## CuRb₂Cl₃F (Amm2)
ML-r2SCAN+U shifted to the HSE06 gap results
optical birefringence (λ → ∞): 0.086

## ZrMn₂TeO₆ (R-3)
ML-r2SCAN shifted to the HSE06 gap results
optical birefringence (λ → ∞): 0.030

## Cs3La2BiS6 (C2/m)
ML-r2SCAN shifted to the HSE06 gap with spin–orbit coupling results
optical birefringence (λ → ∞): 0.125

## Mo₂BiAgS₂O₆ (P-1)
ML-r2SCAN shifted to the HSE06 gap results
optical birefringence (λ → ∞): 0.194

## Na3Sr3AlP4 (P63mc)
ML-r2SCAN+rVV10 shifted to the HSE06 gap results
optical birefringence (λ → ∞): 0.0248

## MoCrZnBaO₈ (R-3)
ML-r2SCAN shifted to the HSE06 gap results
optical birefringence (λ → ∞): 0.055

## ThAgRbTe₃ (P2₁/c)
ML-r2SCAN+rVV10 shifted to the HSE06 gap results
optical birefringence (λ → ∞): 0.207

## Na2CeYSe4 (P2/m)
ML-r2SCAN+rVV10 shifted to the HSE06 gap results
optical birefringence (λ → ∞): 0.108